| crystal | method | remark | n-SBH [eV] |
|---|---|---|---|
| film of MoSi2(110) on RhF3(01-12) | ML-r2SCAN+rVV10 with HSE06 band edges | this method failed a lab check | 1.53 |
| film of Zr(0001) on orthorhombic BiVO4(010) | ML-r2SCAN+rVV10 with HSE06 band edges | this method failed a lab check | 0.34 |
| film of TaS2(0001) on AgInTe2(001) | ML-r2SCAN+rVV10 with HSE06 band edges | this method failed a lab check | 0.45 |
| film of Cr5B3(001) on TiCoSb(100) | ML-r2SCAN+rVV10 with HSE06 band edges | this method failed a lab check | 0.59 |
| film of TiTe2(0001) on CaMoO4(101) | ML-r2SCAN+rVV10 with HSE06 band edges | this method failed a lab check | 2.92 |
| film of Mn5Ge3(0001) on PbSe(110) | ML-r2SCAN+rVV10 with HSE06 band edges | this method failed a lab check | -0.32 |
| I4/mmm NbPd3(001) on Pnma BiCuS2(001) | ML-r2SCAN+rVV10 with HSE06 band edges | this method failed a lab check | 0.06 |
| film of Mg(0001) on RbSmS2(10-14) | ML-r2SCAN+rVV10 with HSE06 band edges | this method failed a lab check; 4f levels left out | 0.55 |
| film of TaAs(103) on Pr2O2Te(101) | ML-r2SCAN+rVV10 with HSE06 band edges | this method failed a lab check; 4f levels left out | 2.29 |
| film of NbAs(001) on Sb2AsS2(20-1) | ML-r2SCAN+rVV10 with HSE06 band edges | this method failed a lab check | 0.37 |
| film of Au(111) on Ba2HfS4(001) | ML-r2SCAN+rVV10 with HSE06 band edges | this method failed a lab check | 0.01 |
| P6/mmm YGa2(0001) on R-3m GaGeTe(0001) | ML-r2SCAN+rVV10 with HSE06 band edges | this method failed a lab check | 0.45 |
| P4/mbm Mo3B2(100) on C2/c Y2MoO6(100) | ML-r2SCAN+rVV10 with HSE06 band edges | this method failed a lab check | 0.43 |
| film of PtGe(001) on rhombohedral Al2O3(01-12), lattice match 2 | ML-r2SCAN+rVV10 with HSE06 band edges | this method failed a lab check | 4.03 |
| film of HfSi(001) on cubic SrZrO3(100) | ML-r2SCAN+rVV10 with HSE06 band edges | this method failed a lab check | 1.34 |
| film of Rh(100) on RbLaS2(0001), lattice match 2 | ML-r2SCAN+rVV10 with HSE06 band edges | this method failed a lab check | 2.99 |
| film of TiAl(110) on RbO(001) | ML-r2SCAN+rVV10 with HSE06 band edges | this method failed a lab check | 2.69 |
| film of CoPt(100) on orthorhombic BaTiO3(100) | ML-r2SCAN+rVV10 with HSE06 band edges | this method failed a lab check | 0.42 |
| I4/mmm HfH2(101) on Fd-3m Y2Ti2O7(110) | ML-r2SCAN+rVV10 with HSE06 band edges | this method failed a lab check | 0.50 |
| film of ScSe(100) on ZnGeP2(110) | ML-r2SCAN+rVV10 with HSE06 band edges | this method failed a lab check | 1.13 |
| film of TaSb2(001) on Ar(100) | ML-r2SCAN+rVV10 with HSE06 band edges | this method failed a lab check | 3.57 |
| P63/mmc WB2(0001) on I-42d ZnSnSb2(101) | ML-r2SCAN+rVV10 with HSE06 band edges | this method failed a lab check | 0.46 |
| C2/m CuAl(001) on P-4m2 AlGaAs2(100) [zincblende (110)] | ML-r2SCAN+rVV10 with HSE06 band edges | this method failed a lab check | 0.98 |
| Fm-3m Cu(110) on I23 Bi12GeO20(100) | ML-r2SCAN+rVV10 with HSE06 band edges | this method failed a lab check | 0.79 |
| P-3m1 HfTe2(0001) on Pm-3m RbMnF3(110) | ML-r2SCAN+rVV10 with HSE06 band edges | this method failed a lab check | 3.15 |
| film of Ru(10-10) on Si3Ge(110) [diamond structure (100)] | ML-r2SCAN+rVV10 with HSE06 band edges | this method failed a lab check | 0.43 |
| film of NbSi2(0001) on trigonal SiO2(10-10) | ML-r2SCAN+rVV10 with HSE06 band edges | this method failed a lab check | 3.53 |
| film of Ti3AlN(111) on Ag3PS4(010) | ML-r2SCAN+rVV10 with HSE06 band edges | this method failed a lab check | 1.25 |
| film of AuZn(110) on ZnF2(100) | ML-r2SCAN+rVV10 with HSE06 band edges | this method failed a lab check | 1.37 |
| Fm-3m Pd(111) on P-43m Cu3VS4(100) | ML-r2SCAN+rVV10 with HSE06 band edges | this method failed a lab check | 0.84 |
| film of Ag(111) on orthorhombic SrTiO3(100) | ML-r2SCAN+rVV10 with HSE06 band edges | this method failed a lab check | 0.25 |
| film of HfRu(110) on CaZrO3(010), lattice match 2 | ML-r2SCAN+rVV10 with HSE06 band edges | this method failed a lab check | 1.49 |